Estimated by a model fitted to DFT

When a tetragonal TiAl3(101)/cubic CdSe(110) stack is calculated with estimated r²SCAN+rVV10 (remark: this method failed a lab check: work of separation), the work per unit area to separate the interface into two free surfaces is 1.74 J/m^2.
When a tetragonal Ti2N(110)/rutile RuO2(100) stack is calculated with estimated r²SCAN+rVV10, the work per unit area to separate the interface into two free surfaces is 6.85 J/m^2.
When I-42m V3S(100) on P63/mmc MnAs(10-10) is calculated with estimated r²SCAN+rVV10, the work per unit area to separate the interface into two free surfaces is 2.53 J/m^2.
When Pt3Sn(111) deposited on TiSi(001) is calculated with estimated r²SCAN+rVV10 (remark: this method has passed no lab check, and failed one on pairs that react), the reversible work per unit area to separate the interface into two free surfaces is 3.54 J/m^2.